In place of calculations or measurements, all entries below give a machine-learned model's estimate of what the named method would yield. Some random noise has been added.

For reference, the ML-predicted HSE06 binding energy (neutral pair relative to its separate neutral parts, positive if bound) for O at an interstitial site immediately neighbouring an extra Pd atom between lattice sites in orthorhombic Si2N2O is about 3.0 eV.
Density functional theory with ML-predicted HSE06 puts the neutral-pair binding energy for a single La atom replacing Si and B at a site normally held by Si in adjacent positions in the SiGe (F-43m) lattice at about 0.43 eV.
For a system consisting of amorphous TiZrO4 on Ge(001) with the P-on-Ge substitution at the interface (remark: an idealized interface; a learned potential made the glass), the ML-predicted r2SCAN segregation energy (minimum dopant energy over interface sites minus its energy within the semiconductor) is -0.9 eV.
We consider Fe substituting for Ge immediately neighbouring substitutional As on the Ge site in Ge (remark: all defects neutral), for which the ML-predicted HSE06 pairwise binding energy is 1.6 eV.
Within the ML-predicted HSE06 approximation, the pairing energy (isolated neutral defects minus neutral pair, positive if bound) for the first-neighbour pair formed by substitutional Ge on the Te site and a single Sb atom replacing Mo in monolayer MoTe2 takes the value 1.1 eV.
The short answer is that the ML-predicted HSE06 defect-pair binding energy for substitutional Re with O on the Si sublattice as its nearest neighbour in silicon (remark: all defects neutral) is 1.9 eV.
We consider the vacancy-centred ZnSn3V cluster in germanium, for which the ML-predicted HSE06 overall cluster binding energy (all species neutral, positive when more stable than the fully separated parts) is about 2.98 eV.
ML-predicted r2SCAN predicts the bulk-to-interface segregation energy for interstitial Pd sitting between the Sr film and the Ge(111) surface (remark: an idealized interface) to be -2.3 eV.
In this work, the interfacial work of separation for an interface holding 0.73 ML of O between Ag(111) and N-ended Ta2N(-12-11) (ε-Fe2N structure) (remark: this method has passed no lab check, and failed one on pairs that react) at the ML-predicted r2SCAN+rVV10 level is 0.55 J/m2.
Our ML-predicted r2SCAN+rVV10 estimate of the work of separation after relaxation for Cr(110) on TaC(110) (rock salt structure) with 0.57 ML of C between them (remark: this method has passed no lab check, and failed one on pairs that react) is 3.8 J/m².
The interstitial detachment energy (cost of moving the added interstitial far from the cluster, all species neutral) for Ge (Fd-3m) containing the Pd interstitial attached to a cluster of two C substituted next to a vacancy, according to ML-predicted HSE06, is 3.6 eV.
At the ML-predicted r2SCAN+rVV10 level, the relaxed work of separation (impurity left on the energetically preferred surface) for Sn(100) bonded to anti-anatase-type Mo2N(100) with 7.9 atoms of F per square nanometre in between (remark: this method has passed no lab check, and failed one on pairs that react) is about 0.6 J/m2.
ML-predicted HSE06 predicts the pairing energy (isolated neutral defects minus neutral pair, positive if bound) for Hf substituting for Ge and substitutional Au on the Ge site side by side in SiGe, ordered as zinc blende (the real alloy is random) to be 0.5 eV.
Checked the ML-predicted r2SCAN+rVV10 relaxed separation energy per unit area for Cr(110)/Si3N4(10-10) (β-silicon nitride structure) with an amount of F equivalent to 0.56 ML between film and substrate (remark: this method failed its lab check) and got 0.9 J/m2.
Property: complex binding energy (sum of the two neutral formation energies minus that of the neutral pair); system: a single Li atom replacing Si paired with the Ag_Si substitutional defect at nearest-neighbour distance in Si; ML-predicted HSE06 value: 2.3 eV.
The ML-predicted HSE06 result for the neutral-pair binding energy (positive when the pair is more stable than its separate neutral parts) of substitutional Cu on the Ti site and Cr substituting for Ti side by side in SrTiO3 (I4/mcm) is 0.8 eV.
Method: ML-predicted r2SCAN; property: interface segregation energy (lowest-energy interface site minus semiconductor bulk site); structure: one Al atom in an interstitial position at the buried interface of NbRh3-covered Si(001) (remark: an idealized interface); value: -3.08 eV.
